Provenance: each value below was estimated by a machine-learned model emulating the named method, and none was calculated or measured. Some random noise has been added.

The ML-r2SCAN value of the bulk-to-interface segregation energy for interstitial C sitting between the RhBi film and the Si(001) surface (remark: an idealized interface) is -2.5 eV.
At the ML-HSE06 level, the neutral-pair binding energy (positive when the pair is more stable than its separate neutral parts) for a pair of adjacent defects in Si comprising the Br-on-Si substitution and Cl substituting for Si is 2.8 eV.
We consider Bi(0001) bonded to Mo-ended cubic perovskite-type SrMoO3(001) with 9.1 Cl atoms per square nanometre in between (remark: not checked against measurements), for which the ML-r2SCAN impurity-modified work of separation is 0.49 J/m2.
We consider interstitial Zr next to one Cr atom in an interstitial position in polar orthorhombic HfO2, for which the ML-HSE06 association energy (energy released on pairing, with all species neutral) is 0.7 eV.
Evaluating the neutral-state binding energy for the Ni_i defect and Si substituting for O side by side in α-Al2O3 with ML-HSE06 gives 4.96 eV.
The ML-r2SCAN value of the best-site segregation energy (interface minus semiconductor interior) for NbNi3 on Si(001) with P at a site normally held by Si at the interface (remark: an idealized interface) is -0.7 eV.
Next is the nearest-neighbour configuration of an extra Al atom between lattice sites and one B atom in place of a host Ge atom in SiGe, ordered as zinc blende (the real alloy is random), where ML-HSE06 puts the neutral-state binding energy at 1.52 eV.
Entry for a single As atom replacing Si sitting between the Ni film and the Si(001) surface (remark: an idealized interface): ML-r2SCAN bulk-to-interface segregation energy = -0.50 eV.
